{"formula": "amorphous (SiO2)0.647(B2O3)0.156(ZrO2)0.197", "xc": "ML-r2SCAN with HSE06's shift", "remark": "a learned potential made the glass; this method failed a lab check", "predicted band gap energy by the Tauc method [eV]": 6.06}
{"formula": "Ba15Ga4Cu2", "sg": "C2/c", "xc": "ML-r²SCAN", "electron-phonon resistivity at 300 K [micro-ohm cm]": 248}
{"formula": "Sr3Zr2O7", "sg": "I4/mmm", "case": "carbon dopant on an oxygen site", "xc": "ML-r2SCAN with HSE06 band edges", "remark": "further charges may be stable", "transition level ε(0/+) measured from the VBM [eV]": 2.84}
{"formula": "Pu2Ir2Zn(001)", "sg": "Immm", "xc": "ML-r²SCAN", "vacuum work function [eV]": 2.61}
{"formula": "Al6TeO12", "sg": "P-1", "case": "(1-10) surface", "xc": "ML-r²SCAN", "IP [eV]": 7.27}
{"formula": "amorphous (In2O3)0.613(Al2O3)0.189(ZrO2)0.198", "xc": "ML-r2SCAN+rVV10", "remark": "a learned potential made the glass", "energy of formation [eV atom⁻¹]": -2.30}
{"formula": "amorphous (SiO2)0.947(B2O3)0.032(P2O5)0.021", "xc": "ML-r2SCAN with HSE06's shift", "remark": "a learned potential made the glass; this method failed a lab check", "predicted band gap energy by the Tauc method [eV]": 8.10}
{"formula": "Sr6CoAs2", "sg": "Cmc21", "case": "(100) surface", "xc": "ML-r²SCAN", "vacuum work function [eV]": 2.48}
{"formula": "zirconium trialuminide(310)", "sg": "Pm-3m", "xc": "ML-r2SCAN+rVV10", "vacuum work function [eV]": 4.19}
{"formula": "Ca2SiS4", "sg": "I-42m", "xc": "ML-HSE06", "predicted energy band gap [eV]": 4.27}
{"formula": "LiTaO2", "sg": "R3m", "case": "arsenic dopant on an oxygen site", "xc": "ML-HSE06", "remark": "further charges may be stable", "transition level ε(0/+) measured from the VBM [eV]": 0.39}
{"formula": "ZnScGaO4(001)", "sg": "P-1", "case": "from the bulk band edges", "xc": "ML-r²SCAN", "IP [eV]": 6.78}
{"formula": "amorphous (HfO2)0.885(Lu2O3)0.042(TiO2)0.073", "xc": "ML-r2SCAN with HSE06's shift", "remark": "a learned potential made the glass; this method failed a lab check", "predicted band gap energy by the Tauc method [eV]": 4.53}
{"formula": "NdLuSc2O6", "sg": "C2", "xc": "ML-r²SCAN", "remark": "without LO-TO splitting", "top zone-centre optical mode [cm-1]": 642}
{"formula": "Ba3Ti2O7", "sg": "I4/mmm", "case": "barium vacancy (V_Ba) diffusion, ion charge: 2, path: the easiest", "xc": "ML-HSE06 on a learned potential's paths", "migration barrier [eV]": 2.32}
{"formula": "Y15MnO16(O2)8", "sg": "Cm", "xc": "ML-GGA-PBEsol", "formation enthalpy [eV atom⁻¹]": -2.99}